# Surrogate-model predictions for possibly hypothetical materials (not first-principles results)

Q: What does ML-r2SCAN give for InPt2Hf2Sb (I-42d, no. 122)?
A: The average electron effective mass is 0.81 m0.

Q: What does ML-r2SCAN+rVV10 with HSE06 band edges give for the cubic PbS(100)/cubic GeSe(100) heterojunction, fit 2?
A: The valence band lineup (PbS measured from GeSe) is -0.53 eV.

Task: estimate the ML-r2SCAN result for the neutral point defect Va_{Pd} in AlPdAg2F6 (P-1, no. 2) (palladium-rich environment).
Answer: E_form 0.47 eV

Task: estimate the ML-r2SCAN result for amorphous SiO2/HfO2 with an oxide layer of 50% Eu and 50% Hg (remark: a learned potential made the glass; this method failed a lab check; the HfO2 is largely crystalline).
Answer: ΔVT -0.712 V

Q: What does ML-r2SCAN+U give for Au2MoNiZnO8 (Cm, no. 8) (temperature: 300 K)?
A: The phonon thermal conductivity of the isotopically pure crystal is 3.6 W/(m·K).

Task: estimate the ML-r2SCAN result for BaAs2O6 (P-31m, no. 162).
Answer: modulus of rigidity 56 GPa

Q: What does ML-r2SCAN+rVV10 give for a-Si0.53Hf0.33Sc0.14O1.93 (remark: a learned potential made the glass)?
A: The mass per unit volume is 4.70 g/cm^3.

Task: estimate the ML-r2SCAN+rVV10 with HSE06 band edges result for monolayer SnO on Co(10-10) (remark: this method failed a lab check).
Answer: Schottky barrier to the conduction band 1.78 eV

Q: What does ML-r2SCAN give for BeZnCd2Se3S (C2)?
A: The ε_elec from r2SCAN is 6.12.

Task: estimate the ML-r2SCAN with HSE06 band edges result for F on S's site in ZnS (P3m1) (in the growth that favours it most) (remark: further charges may be stable).
Answer: defect formation energy at mid-gap 0.98 eV

Task: estimate the ML-r2SCAN+rVV10 result for cubic TiIr3(100) grown on cubic Ca(111), fit 2 (remark: this method failed a lab check).
Answer: work of separation 3.35 J m⁻²

Q: What does ML-r2SCAN+rVV10 give for a-Si0.62N0.31B0.07 (2.386 g/cc) (remark: a learned potential made the glass)?
A: The E is 142 GPa.

Q: What does ML-r2SCAN give for a neutral S vacancy in NaGeSbS3 (P3m1) (S-rich)?
A: The E_form is 1.71 eV.

Q: What does ML-r2SCAN with HSE06 band edges give for the point defect Nb_{Ti} in TiZn2O4 (C2, no. 5) (remark: further charges may be stable)?
A: The ε(1+/0) − Ev is 3.48 eV.

Task: estimate the ML-r2SCAN+rVV10 result for a-Ti0.91La0.09O1.955 (remark: a learned potential made the glass).
Answer: energy of formation ΔEf -3.36 eV per atom

Task: estimate the ML-r2SCAN result for the (100) surface of Ca7Ge3N2 (I4/mmm).
Answer: γ_surf 0.74 J m⁻²